To the reader: each result here is what a machine-learned model estimates the named functional would give, not a calculation or measurement. Some random noise has been added.

The ML-predicted r2SCAN+rVV10 data give the interfacial work of separation (both surfaces relaxed, impurity retained by the one that binds it more strongly) for an overlayer of Ru (0001) on andalusite-structured Al2SiO5 (001) with an amount of fluorine equivalent to 3/4 ML at the buried interface (remark: this method failed a lab check: a work of adhesion's change between two substrates) as 1.0 J m⁻².
The table lists the ML-predicted DFT-r2SCAN interface segregation energy (referenced to the dopant inside the semiconductor, negative if the best interface site attracts it) for interstitial manganese at the Ir2Si (Co2Si type)/Ge (001) interface (remark: an idealized interface) as -3.2 eV.
Note on the magnesium-on-Si substitution at the interface of SiGe (001) with an overlayer of a-Al0.9Mg0.1O1.45 (remark: an idealized interface; a learned potential made the glass): segregation energy (dopant energy at the best interface site minus that inside the semiconductor) with ML-predicted DFT-r2SCAN is about -0.8 eV.
Our ML-predicted r2SCAN+rVV10 estimate of the relaxed work of separation for TiAl (101) on orthorhombic perovskite-structured CaZrO3 (001) with 9.8 atoms of sulfur per square nanometre trapped beneath the film (remark: this method failed a lab check: a work of adhesion's change between two substrates) is 1.1 J m⁻².
What does ML-predicted DFT-HSE06 give for the association energy (energy cost of separating the pair) for neutral pair from neutral constituents of a fluorine interstitial paired with an arsenic dopant on a silicon site in 4H-SiC? 2.7 eV.
The entry for the Pt3Sn (111)/SiO2 (0001) (quartz type) stack with 8.5 fluorine atoms per square nanometre between the layers (remark: not checked against measurements) records the ML-predicted DFT-r2SCAN relaxed separation energy per unit area as about 0.0 J m⁻².
Note on a defect pair of a P vacancy and a C interstitial in zinc-blende GaP (F-43m): binding energy (positive if they attract) (between neutral defects) with ML-predicted DFT-HSE06 is 4.6 eV.
At the ML-predicted DFT-HSE06 level, the pairing energy (positive means attraction) for neutral defects for an interstitial tantalum atom paired with substitutional tellurium (Ta_i–Te_Ge) in α-germanium is 1.25 eV.
Here the interface segregation energy for the iron interstitial at the interface between C49-TiSi2 and SiGe (001) (remark: an idealized interface) is given by ML-predicted DFT-r2SCAN as -2.66 eV.
In the case of an added carbon atom on top of the layer and an adsorbed copper atom on neighbouring sites in 1L-WSe2, the binding energy (neutral pair relative to its separate neutral parts, positive if bound) from ML-predicted DFT-HSE06 is 1.53 eV.
Our ML-predicted DFT-r2SCAN estimate of the best-site segregation energy for tellurium on the Si sublattice placed at the CaSi (CrB type)-on-SiGe (001) interface (remark: an idealized interface) is -2.9 eV.
[ML-predicted DFT-HSE06] The binding energy (positive if they attract) (between neutral defects) for Ca on Ge's site next to interstitial Zr in zinc-blende SiGe (F-43m, an ordered alloy) is 2.8 eV.
The ML-predicted DFT-r2SCAN number for the interfacial work of separation of a layer of Ce (001) on a substrate of Zr-terminated aluminium diboride-structured ZrB2 (0001) with sulfur at 9.6 atoms per nm² sandwiched between them (remark: not checked against measurements) is about 2.00 J m⁻².
Note on the (Vac(O) + F(O)) complex in MgO: association energy (positive = bound) for neutral defects with ML-predicted DFT-HSE06 is 0.6 eV.
